Predictions of a model fitted to DFT for possibly hypothetical materials (not calculations)

| compound | method | remark | static dielectric constant |
|---|---|---|---|
| amorphous antimony-tellurium-sulfur (49 at.% Sb, 37 at.% Te and 14 at.% S) | ML-DFT (r2SCAN) | a learned potential made the glass | 41.8 |
| amorphous Sn-Ge-Y-O (cation ratio Sn:Ge:Y = 59:22:19) | ML-DFT (r2SCAN) | a learned potential made the glass | 14.0 |
| amorphous Hf-Sr-O (cation ratio Hf:Sr = 60:40) | ML-DFT (r2SCAN) | a learned potential made the glass | 15.6 |
| amorphous La-Hf-Zr-O (cation ratio La:Hf:Zr = 41:36:23) | ML-DFT (r2SCAN) | a learned potential made the glass | 22.8 |
| amorphous Si-Zr-Ga-O (cation ratio Si:Zr:Ga = 62:21:17) | ML-DFT (r2SCAN) | a learned potential made the glass | 6.78 |
| amorphous Al$_{27.6}$Mg$_{20.8}$O$_{30.4}$N$_{21.2}$ | ML-DFT (r2SCAN) | a learned potential made the glass | 9.9 |
| amorphous Zn-Si-Ga-In-O (cation ratio Zn:Si:Ga:In = 35:34:17:14) | ML-DFT (r2SCAN) | a learned potential made the glass | 9.3 |
| amorphous Si-Mg-Al-O (cation ratio Si:Mg:Al = 37:32:31) | ML-DFT (r2SCAN) | a learned potential made the glass | 7.05 |
| amorphous Nb51Hf49 oxide | ML-DFT (r2SCAN) | a learned potential made the glass | 20.3 |
| amorphous Si:H (56 at.% H, mass density 2.115 g cm⁻³) | ML-DFT (r2SCAN) | a learned potential made the glass | 10.3 |
| amorphous La46Co40Zr14 oxide | ML-DFT (r2SCAN) | a learned potential made the glass | 21.2 |
| amorphous arsenic-selenium-sulfur (30 at.% As, 18 at.% Se and 52 at.% S) | ML-DFT (r2SCAN) | a learned potential made the glass | 8.3 |